Machine-learning estimates, not calculations

HfO2 (Pca21), Nb on Hf's site next to Zr on Hf's site by ML-HSE06 => binding energy (positive if they attract) (Nb_Hf(-4) + Zr_Hf(-1) → Nb_Hf–Zr_Hf(-5)) -0.15 eV
silicon carbide (F-43m, cubic), vacancy-assisted diffusion of substitutional bismuth on carbon sites, 3C, q = -2 by ML-HSE06 => migration barrier 5.25 eV